# Machine-learning estimates for materials that may not exist

Formula & Symmetry & Theory & Isochoric specific heat at 298 K [J/(g K)] \\
\hline
triclinic Cs$_3$Ga$_4$O$_4$(PO$_4$)$_3$ & P1 & ML-r2SCAN+U & 0.445 \\
tetragonal Ba$_4$SiP$_4$ & P4$_2$/nmc & ML-r2SCAN+rVV10 & 0.296 \\
triclinic Cs$_2$SiSe$_3$ & P$\bar{1}$ & ML-r2SCAN+rVV10 & 0.265 \\
triclinic CuCo$_4$GaS$_8$ & P$\bar{1}$ & ML-r2SCAN+rVV10 & 0.478 \\
monoclinic Li$_5$V$_2$N$_5$ & C2/m & ML-DFT-r2SCAN & 1.01 \\
Ga7Se10 & R32 & ML-DFT-r2SCAN & 0.311 \\
monoclinic Pr$_3$Si$_2$O$_8$Br & C2/c & ML-DFT-r2SCAN & 0.377 \\
Ni3MgC & Pm-3m & ML-DFT-r2SCAN & 0.494 \\
tetragonal AgBiGeO$_4$ & I$\bar{4}$ & ML-DFT-r2SCAN & 0.307 \\
orthorhombic V$_4$MnGa$_2$Ge$_6$F$_4$ & Cmce & ML-DFT-r2SCAN & 0.420 \\
orthorhombic barium thioaluminate & Cccm & ML-DFT-r2SCAN & 0.478 \\
orthorhombic SrNi$_2$P$_4$ & Fddd & ML-DFT-r2SCAN & 0.464 \\
monoclinic Al$_2$NiO$_5$ & C2/c & ML-r2SCAN+U & 0.677 \\
tetragonal Sc$_2$Co$_9$Pd & P$\bar{4}$b2 & ML-DFT-r2SCAN & 0.381 \\
tetragonal LiTlZnS$_2$ & I$\bar{4}$m2 & ML-DFT-r2SCAN & 0.327 \\
triclinic Ba$_2$GdSc$_3$Pd$_2$O$_{10}$ & P1 & ML-DFT-r2SCAN & 0.395 \\
monoclinic Ba$_2$SiSe$_2$Te$_2$ & P2$_1$/m & ML-r2SCAN+rVV10 & 0.233 \\
monoclinic Rb$_2$KMn(CN)$_6$ & P2$_1$/c & ML-DFT-r2SCAN & 0.697 \\
orthorhombic LaTiSbO$_6$ & Pma2 & ML-r2SCAN+U & 0.421 \\
hexagonal K$_2$Mg$_3$(CO$_3$)$_3$F$_2$ & P6$_3$/mmc & ML-r2SCAN+rVV10 & 0.862 \\
orthorhombic SrCd(CO$_3$)$_2$ & Pmc2$_1$ & ML-DFT-r2SCAN & 0.511 \\
MgTa2O6 & P21/c & ML-DFT-r2SCAN & 0.345 \\
cubic Ba$_2$Sb$_2$O$_7$ & Fd$\bar{3}$m & ML-DFT-r2SCAN & 0.351 \\
tetragonal CaCdPF & P4/nmm & ML-DFT-r2SCAN & 0.455 \\